Machine-learning estimates, not calculations

When Cmcm SrSn(001) with a Fm-3m Yb(111) overlayer is calculated with ML-estimated r2SCAN+rVV10, the work of separation per unit area is 1.3 J/m².
We ran ML-estimated r2SCAN+rVV10 on I4/mmm Dy2O2Te(101) with a P21/c Co2Al9(001) overlayer (remark: this method failed a lab check: work of separation) and found that its work of separation per unit area is 1.5 J/m².
When I4/m Nb4N5(001) with an I4/m Ta4N5(001) overlayer is calculated with ML-estimated r2SCAN+rVV10, the work of separation per unit area is 2.9 J/m².
We ran ML-estimated r2SCAN+rVV10 on F-43m InSb(100) with a Pm-3m TmIn3(100) overlayer (remark: this method failed a lab check: work of separation) and found that its work of separation per unit area is 1.4 J/m².
We ran ML-estimated r2SCAN+rVV10 on F-43m TiNiSn(110) with a P42/nmc ZrO2(100) overlayer and found that its work of separation per unit area is 1.9 J/m².
When P-31c Ti3O(0001) with an I4/mmm TiGa3(001) overlayer is calculated with ML-estimated r2SCAN+rVV10, the work of separation per unit area is 4.1 J/m².
We ran ML-estimated r2SCAN+rVV10 on R-3m PdCoO2(01-15) with a Fm-3m LaSb(100) overlayer and found that its work of separation per unit area is 2.1 J/m².
We ran ML-estimated r2SCAN+rVV10 on Fm-3m NiSi2(110) with a P63/mmc Nb4AlC3(0001) overlayer and found that its work of separation per unit area is 4.1 J/m².
We ran ML-estimated r2SCAN+rVV10 on P63/mmc WS2(0001) with an I41/amd Mg2NF(101) overlayer and found that its work of separation per unit area is 0.4 J/m².
We ran ML-estimated r2SCAN+rVV10 on Fm-3m Al(100) on P3221 SiO2(10-10) (remark: this method failed a lab check: work of separation) and found that its work of separation per unit area is 2.3 J/m².
When P6/mmm YB2(10-11) with a Fm-3m Rh2P(111) overlayer is calculated with ML-estimated r2SCAN+rVV10, the work of separation per unit area is 2.9 J/m².
We ran ML-estimated r2SCAN+rVV10 on Pm-3m HoRh(110) on F-43m LiZnN(110) (remark: this method failed a lab check: work of separation) and found that its work of separation per unit area is 2.9 J/m².
When P-43m Cu3TaSe4(110) with a P63/mmc Ta3AlC2(0001) overlayer is calculated with ML-estimated r2SCAN+rVV10 (remark: this method failed a lab check: work of separation), the work of separation per unit area is 1.7 J/m².
When P6/mmm AlB2(10-11) with a Cmcm Y3Ge4(001) overlayer is calculated with ML-estimated r2SCAN+rVV10, the work of separation per unit area is 1.8 J/m².
When Ba(110)/C49-structured HfSi2(101) is calculated with ML-estimated r2SCAN+rVV10 (remark: this method has passed no lab check, and failed one on pairs that react), the interface separation energy is 1.8 J/m².
We ran ML-estimated r2SCAN+rVV10 on Pm-3n V3Ge(100) with a P-3m1 Co2AlSi2(0001) overlayer and found that its work of separation per unit area is 3.9 J/m².